Estimates for ideal, clean interfaces

Ta₂Te₃(201̄)/tantalum dioxide (110) stack by ML-predicted r2SCAN+rVV10 → work of separation 0.4 J/m²
lanthanum monosulfide (100)/TlErS₂(0001) stack by ML-predicted r2SCAN+rVV10 (remark: this method failed a lab check: work of separation) → work of separation 0.6 J/m²
thorium mononitride (111)/Ta₂AlC(0001) stack by ML-predicted r2SCAN+rVV10 → work of separation 4 J/m²
diiridium phosphide (100)/niobium carbide (100) stack by ML-predicted r2SCAN+rVV10 → work of separation 4 J/m²
tantalum(110)/Sr₂ZnN₂(001) stack by ML-predicted r2SCAN+rVV10 (remark: this method failed a lab check: work of separation) → work of separation 2 J/m²
Pd₇Se₄(100)/ruthenium aluminide (100) stack by ML-predicted r2SCAN+rVV10 → work of separation 3.6 J/m²
ytterbium(100)/scandium disilicate (110) stack by ML-predicted r2SCAN+rVV10 (remark: this method failed a lab check: work of separation) → work of separation 1 J/m²
yttrium antimonide (100)/hafnium germanate (001) stack by ML-predicted r2SCAN+rVV10 (remark: this method failed a lab check: work of separation) → work of separation 0.8 J/m²
Fm-3m NdS(100) on Fm-3m TiN(100) by ML-predicted r2SCAN+rVV10 → work of separation 1 J/m²
Fd-3m LaRh2(100) on P63mc ZnO(11-20) by ML-predicted r2SCAN+rVV10 (remark: this method failed a lab check: work of separation) → work of separation 2.1 J/m²
LaMg(110)/silicon diselenide (010) stack by ML-predicted r2SCAN+rVV10 (remark: this method failed a lab check: work of separation) → work of separation 0.8 J/m²
titanium(0001)/lanthanum oxysulfide (011̄1) stack by ML-predicted r2SCAN+rVV10 (remark: this method failed a lab check: work of separation) → work of separation 1.9 J/m²
indium(110)/digallium pentatelluride (100) stack by ML-predicted r2SCAN+rVV10 (remark: this method failed a lab check: work of separation) → work of separation 0.4 J/m²
cubic zinc sulfide (110)/La₂TiO₅(001) stack by ML-predicted r2SCAN+rVV10 → work of separation 1.3 J/m²
P3221 SiO2(10-10) on P3121 GeO2(10-10) by ML-predicted r2SCAN+rVV10 → work of separation 4.5 J/m²
R-3c LaCuO3(01-12) on Pbam Ru5Si3(110) by ML-predicted r2SCAN+rVV10 → work of separation 4.1 J/m²